Rough figures, taken from calculations and perturbed at random

β-Ga2O3, nearest-neighbour configuration of a vacancy left by a missing Ga atom and the Ca-on-Ga substitution by approximate HSE06 (remark: Ca_Ga–v_Ga(+3) can rearrange into a lower defect; the host may rearrange around Ca_Ga–v_Ga(+3); Ca_Ga–v_Ga can rearrange into a lower defect; v_Ga(+2) can rearrange into a lower defect; the host may rearrange around v_Ga(+2); v_Ga can rearrange into a lower defect) => binding energy (positive if they attract) (Ca_Ga(+1) + v_Ga(+2) → Ca_Ga–v_Ga(+3)) 0.98 eV
monoclinic HfO2, Ba on Hf's site next to Ca on Hf's site by approximate HSE06 (remark: the host may rearrange around Ba_Hf–Ca_Hf(-2); the host may rearrange around Ba_Hf(0)) => energy released by the reaction Ba_Hf(0) + Ca_Hf(-2) → Ba_Hf–Ca_Hf(-2) 0.83 eV
baddeleyite (ZrO2), Ga on Zr's site next to Ta on Zr's site by approximate HSE06 => energy released by the reaction Ga_Zr(-1) + Ta_Zr(0) → Ga_Zr–Ta_Zr(-1) 0.27 eV
4H-SiC, F_C-O_i pair by approximate HSE06 => fixed-charge binding energy for F_C(0) + O_i(0) → F_C–O_i(0) 4.84 eV
diamond (C), Al on C's site next to interstitial H by approximate HSE06 => binding energy (positive if they attract) (Al_C(-1) + H_i(0) → Al_C–H_i(-1)) -0.17 eV
diamond cubic Si [Fd-3m], single B atom replacing Si and Pt on the Si sublattice on neighbouring sites by approximate HSE06 => binding energy for all-neutral constituents 0.81 eV
α-quartz SiO2, Mg substituting for Si and one Ge atom in place of a host Si atom side by side by approximate HSE06 (remark: the host may rearrange around Ge_Si–Mg_Si(+1); the host may rearrange around Mg_Si(+1); a lower state of Mg_Si(+1) may be missing) => binding energy associated with Ge_Si(0) + Mg_Si(+1) → Ge_Si–Mg_Si(+1) 0.26 eV
wurtzite GaN, Sc-on-Ga substitution and Ca substituting for Ga on neighbouring sites by approximate HSE06 => binding energy (positive if they attract) (Ca_Ga(+1) + Sc_Ga(0) → Ca_Ga–Sc_Ga(+1)) -0.04 eV
wurtzite AlN [P63mc], substitutional yttrium on the aluminum sublattice next to zirconium replacing an aluminum atom by approximate HSE06 => binding energy associated with Y_Al(0) + Zr_Al(-1) → Y_Al–Zr_Al(-1) 0.42 eV
Hf0.5Zr0.5O2 in hafnia's polar orthorhombic form, with Hf and Zr in alternate (001) planes, vacancy of Zr next to interstitial H by approximate HSE06 (remark: v_Zr can rearrange into a lower defect) => binding energy (attraction positive) for v_Zr(-2) + H_i(+1) → v_Zr–H_i(-1) 1.73 eV
wurtzite ZnO, Ag_Zn-Na_Zn complex by approximate HSE06 (remark: a level of Na_Zn may be missing) => association energy for Ag_Zn(-1) + Na_Zn(-1) → Ag_Zn–Na_Zn(-2) -0.41 eV
quartz-type GeO2, complex of the N_O substitutional defect and F substituting for O at nearest-neighbour separation by approximate HSE06 (remark: F_O–N_O(+1) has rearranged away from the named sites) => defect-pair binding energy for F_O(+1) + N_O(0) → F_O–N_O(+1) 0.58 eV
cubic In2O3, one F atom in an interstitial position as a nearest neighbour of a single H interstitial by approximate HSE06 (remark: F_i can rearrange into a lower defect) => pair binding energy for a Fermi level at mid-gap 0.52 eV
anatase TiO2 [I41/amd], Mg_Ti-H_i complex by approximate HSE06 => charge-conserving binding energy for Mg_Ti(-2) + H_i(+1) → Mg_Ti–H_i(-1) 0.32 eV
cubic Y2O3, Ge replacing an Y atom paired with a vacancy on the O site by approximate HSE06 (remark: some electrons of Ge_Y(-3) may be the host's own) => energy lowering upon pairing, Ge_Y(-3) + v_O(0) → Ge_Y–v_O(-3) 1.83 eV
zinc-blende GaAs [F-43m], Zn on Ga's site next to Zn on Ga's site by approximate HSE06 => complex binding energy with E_F at the conduction band's bottom -0.24 eV
α-Al2O3, Ca on Al's site next to Si on Al's site by approximate HSE06 => neutral-state association energy 7.46 eV
beta-Si3N4 [P63/m], C_N-V_N pair by approximate HSE06 => association energy for C_N(-1) + v_N(0) → C_N–v_N(-1) 0.47 eV
h-BN [P63/mmc], B vacancy paired with a single N atom replacing B at nearest-neighbour distance by approximate HSE06 (remark: N_B–v_B(+3) can rearrange into a lower defect; a lower state of N_B–v_B(+3) may be missing; N_B–v_B(+3) may not be converged; N_B(+2) may not be converged; v_B can rearrange into a lower defect) => association energy for N_B(+2) + v_B(0) + h⁺ → N_B–v_B(+3) 3.65 eV